Estimated by a model fitted to DFT

3C-SiC, one In atom in place of a host C atom paired with one Li atom in an interstitial position at nearest-neighbour distance | ML-predicted HSE06 | binding energy (positive if they attract) (In_C(+1) + Li_i(+1) → In_C–Li_i(+2)) 0.23 eV
monoclinic ZrO2, nearest-neighbor pair of substitutional nitrogen on the oxygen sublattice and silver in place of one zirconium atom | surrogate HSE06 | pair binding energy (Ag_Zr(-2) + N_O(+2) → Ag_Zr–N_O(0)) 2.72 eV
bixbyite In2O3 (Ia-3), complex of beryllium on the indium site and an extra, interstitial oxygen atom | ML-predicted HSE06 | charge-neutral pair binding energy 1.43 eV
w-AlN, interstitial Li atom with the Si-on-Al substitution as its nearest neighbour | estimated HSE06 (remark: shallow levels aren't counted) | +2/0 level, VBM-referenced 4.53 eV
germanium, Sb_Ge-Cl_i pair | ML-HSE06 (remark: shallow levels aren't counted) | +2/+1 level relative to the VBM 0.33 eV
diamond, substitutional Be on the C site paired with one Li atom in an interstitial position at nearest-neighbour distance | estimated HSE06 | complex binding energy with E_F at the valence band's top 2.08 eV
alpha-Al2O3 (R-3c), complex of boron replacing an aluminum atom and zinc substituting for aluminum | ML-estimated HSE06 | binding energy for all-neutral constituents 0.65 eV
wurtzite GaN, complex of a lithium atom occupying a gallium site and a nitrogen atom at an interstitial site | ML-predicted HSE06 | reaction energy gain for Li_Ga(-1) + N_i(+1) → Li_Ga–N_i(0) 2.67 eV
zinc-blende GaAs (F-43m), N interstitial and substitutional Mg on the Ga site on neighbouring sites | ML-HSE06 | binding energy when E_F lies at mid-gap 0.4 eV
Si, Cd interstitial with charge +2, diamond-cubic | ML-r2SCAN | rate-limiting migration barrier 0.67 eV
β-Ga2O3 (C2/m), Zn on the Ga sublattice directly beside interstitial O | surrogate HSE06 (remark: shallow levels aren't counted) | ε(+1/0) referenced to the valence band edge 0.8 eV
HfSiO4 (I41/amd), Te migration by the vacancy mechanism, zircon-type, on O's site, paired with a vacancy of O, charge 0 | ML-predicted r2SCAN | long-range migration barrier 4.2 eV
SnO2 (P42/mnm), Cr interstitial, q = +4, rutile | estimated r2SCAN | migration enthalpy 1.44 eV
wurtzite ZnO, single Ga atom replacing Zn paired with one Li atom in an interstitial position at nearest-neighbour distance | surrogate HSE06 | binding energy when E_F lies at the valence band's top -0.56 eV
rhombohedral perovskite LaAlO3, complex of an extra, interstitial nickel atom and a Ni_i interstitial | ML-predicted HSE06 (remark: shallow levels aren't counted) | transition level for +2/+1 relative to the VBM 3.3 eV
TiO2 (P42/mnm), As(O) diffusing via V(O), q = +1, rutile | ML-estimated r2SCAN | activation energy for migration 1.85 eV
HfZrO4, diffusing Si interstitials, q = +2, ordered ferroelectric | ML-estimated HSE06 | hopping barrier for long-range diffusion 1.77 eV
ceria (CeO2) (Fm-3m), one Ga atom in place of a host Ce atom immediately neighbouring the F_O substitutional defect | ML-predicted HSE06 (remark: shallow levels aren't counted) | transition level above valence band (+2/+1) 0.61 eV
In0.5Ga0.5As, with In and Ga in alternate (001) planes (the real alloy is mostly random), Li_Ga-Na_Ga complex | ML-predicted HSE06 | binding energy (positive if they attract) (Li_Ga(-1) + Na_Ga(0) → Li_Ga–Na_Ga(-1)) 0.52 eV
monoclinic HfO2, Fe on Hf's site next to interstitial O | ML-HSE06 | fixed-charge binding energy (q = -4) -0.48 eV
alpha-quartz SiO2, Cu at an interstitial site in the first coordination shell of an interstitial N atom | ML-estimated HSE06 (remark: shallow levels aren't counted) | transition level for +2/+1 relative to the VBM 0.93 eV
CaF2, +3 state of interstitially diffusing In, fluorite-type | ML-predicted HSE06 | migration barrier 2.22 eV
hexagonal La2O3, Cl on O's site next to Mg on La's site | ML-predicted HSE06 | binding energy for Cl_O(0) + Mg_La(-1) → Cl_O–Mg_La(-1) 0.9 eV
rock-salt MgO, Cl on O moving with a neighbouring V_O carrying total charge +1 | estimated HSE06 | migration barrier 4.66 eV
2H-MoS2 (P63/mmc), one Se atom in place of a host S atom paired with one Cu atom in an interstitial position at nearest-neighbour distance | ML-HSE06 (remark: shallow levels aren't counted) | thermodynamic charge transition level (0/-1) from the valence band 1.38 eV
bixbyite Y2O3, Fe on Y's site next to Li on Y's site | surrogate HSE06 (remark: shallow levels aren't counted) | transition level for -2/-3 relative to the VBM 3.67 eV
cubic GaP, C on the Ga sublattice next to substitutional Zn on the Ga site | ML-predicted HSE06 | binding energy (positive if they attract) (between neutral defects) 2.11 eV
alpha-BeO, Nb occupying one Be site and the Lu-on-Be substitution on neighbouring sites | ML-predicted HSE06 (remark: shallow levels aren't counted) | transition level above valence band (-1/-2) 8.13 eV
β-Si3N4, complex of one Li atom in place of a host Si atom and an extra O atom between lattice sites at nearest-neighbour separation | ML-estimated HSE06 | binding energy (positive if they attract) (Li_Si(0) + O_i(0) → Li_Si–O_i(0)) 1.85 eV
InP, Cu substituting In and migrating via a In vacancy in charge state -5, zinc-blende | estimated r2SCAN | diffusion barrier 1.8 eV
NiSi2, Sc on the Ni site paired with a Ni vacancy, fluorite-type | surrogate r2SCAN | migration enthalpy 3.35 eV
SiGe, ordered as zinc blende (the real alloy is random), H interstitial in the first coordination shell of substitutional In on the Si site | surrogate HSE06 (remark: shallow levels aren't counted) | 0/-2 ionization level above the VBM 0.96 eV